Estimated by a model fitted to DFT

## Pm-3m HoRh(111) on P63/mmc Ru(0001)
estimated r2SCAN+rVV10 results
work of separation (WoS): 3.77 J m-2

## FePt(101) with a Ti3Al(10-10) overlayer
estimated r2SCAN+rVV10 results
work of separation (WoS): 4.78 J m-2

## CoAl(110) deposited on B-ended aluminium diboride-type TiB2(0001)
estimated r2SCAN+rVV10 results
remark: this method has passed no lab check, and failed one on pairs that react
interfacial cleavage energy: 4.61 J m-2

## P42/mnm IrO2(101) on Fm-3m Ir(111)
estimated r2SCAN+rVV10 results
work of separation (WoS): 2.75 J m-2

## YSe(100) with a TiSb2(110) overlayer
estimated r2SCAN+rVV10 results
work of separation (WoS): 1.29 J m-2

## Nb2Se3(10-1) with a FeSn(10-10) overlayer
estimated r2SCAN+rVV10 results
work of separation (WoS): 0.86 J m-2

## C2/m TaSb2(001) on C2/c ZnSiO3(100)
estimated r2SCAN+rVV10 results
remark: this method failed a lab check: work of separation
work of separation (WoS): 2.05 J m-2

## TbHg(100) with a V2C(110) overlayer
estimated r2SCAN+rVV10 results
work of separation (WoS): 3.6 J m-2

## Hf2Te(001) with a HoS(100) overlayer
estimated r2SCAN+rVV10 results
work of separation (WoS): 1.09 J m-2

## Fm-3m Fe3Si(110) on Fm-3m Au(110)
estimated r2SCAN+rVV10 results
work of separation (WoS): 3.1 J m-2

## CaSO4(010) with a TiW(100) [bcc (100)] overlayer
estimated r2SCAN+rVV10 results
remark: this method failed a lab check: work of separation
work of separation (WoS): 0.82 J m-2

## Th(111) with a CuAu(001) overlayer
estimated r2SCAN+rVV10 results
work of separation (WoS): 3.26 J m-2

## La3TaO7(100) with a TiSi2(010) [Cmcm] overlayer
estimated r2SCAN+rVV10 results
remark: this method failed a lab check: work of separation
work of separation (WoS): 1.56 J m-2

## tetragonal ZrO2(100) with a CsS(101) overlayer
estimated r2SCAN+rVV10 results
work of separation (WoS): 0.89 J m-2

## Pm-3m CoGa(111) on P213 PdGa(100)
estimated r2SCAN+rVV10 results
work of separation (WoS): 3.34 J m-2

## Sn(110) with a WC(10-11) overlayer
estimated r2SCAN+rVV10 results
work of separation (WoS): 2.68 J m-2

## Na2PtO2(011) with a Ti2GaC(0001) overlayer
estimated r2SCAN+rVV10 results
remark: this method failed a lab check: work of separation
work of separation (WoS): 2.43 J m-2

## hexagonal Co(0001) with a LiGa(110) overlayer
estimated r2SCAN+rVV10 results
work of separation (WoS): 2.89 J m-2

## Sb2Te(0001) with a CrO2(100) overlayer
estimated r2SCAN+rVV10 results
work of separation (WoS): 0.89 J m-2

## ScPO4(110) with a Ta2O5(100) overlayer
estimated r2SCAN+rVV10 results
work of separation (WoS): 1.07 J m-2

## Sc2Te3(001) with a Pb(100) overlayer
estimated r2SCAN+rVV10 results
remark: this method failed a lab check: work of separation
work of separation (WoS): 0.52 J m-2

## ScPdSb(100) with a KCl(100) overlayer
estimated r2SCAN+rVV10 results
work of separation (WoS): 0.63 J m-2

## SrPd2(100) with a HoTl(110) overlayer
estimated r2SCAN+rVV10 results
work of separation (WoS): 2.49 J m-2

## Pm-3m NbRh3(110) on R-3c IrF3(01-12)
estimated r2SCAN+rVV10 results
remark: this method failed a lab check: work of separation
work of separation (WoS): 2.38 J m-2